Estimated by a model fitted to DFT

When a single Cu interstitial next to Mg occupying one Si site in alpha-quartz SiO2 (P3221) is calculated with ML-estimated HSE06 (remark: shallow levels aren't counted), the CBM-referenced depth of ε(+2/+1) is 7.41 eV.